Estimated by a model fitted to DFT

estimated HSE06 predicts that As on N's site next to a vacancy of N in wurtzite AlN [P63mc] has a E_B (neutral) of 0.94 eV. surrogate HSE06 gives Ba on Al's site next to a vacancy of O in θ-Al2O3 a binding energy (positive if they attract) (Ba_Al(0) + v_O(+2) → Ba_Al–v_O(+2)) of 2.28 eV. ML-predicted HSE06 gives substitutional Bi on the Si site paired with the Sn-on-C substitution at nearest-neighbour distance in 4H-SiC a binding energy (positive if they attract) (between neutral defects) of -0.01 eV. ML-HSE06 predicts that the 1NN complex of the B_Ga substitutional defect with Sb occupying one Zn site in InGaZnO4 [P2/m] (an ordered alloy) has a reaction energy gain for B_Ga(0) + Sb_Zn(+3) → B_Ga–Sb_Zn(+3) of 0.4 eV.